Estimates, from a fitted model

Columns: ML-estimated bulk modulus [GPa]; ML-estimated melting point [K]
P3Y2 = 90 1867
BrO17Pr7Re2 = 110 1980
Li2NiO5S = 75 1270
Co2Nb4O16Pb3 = 100 1450
B2O8PdTb2 = 170 1776
Li2Ir0.99Ru0.01O3 = 110 1324
Ba0.03Fe0.97ZrO3 = 170 1909
dichromium carbide (Cr2C) = 240 1942